Task: estimate the ML-r2SCAN+rVV10 result for a-As38Cu23Se39 (remark: a learned potential made the glass).
Answer: energy of formation -0.04 eV/atom

Task: estimate the ML-DFT-r2SCAN result for Pd4Hg5Sb (space group Cmmm).
Answer: Drude plasma energy ħΩ_p 4.83 eV

Q: What does ML-r2SCAN+rVV10 give for tetragonal Na3SnBi2 (space group P42/mnm)?
A: The Drude plasma energy ħΩ_p is 4.65 eV.

Task: estimate the ML-DFT-r2SCAN result for the orthorhombic Fe14PtGe(010) surface (space group Cmmm).
Answer: surface energy σ 2.16 J/m2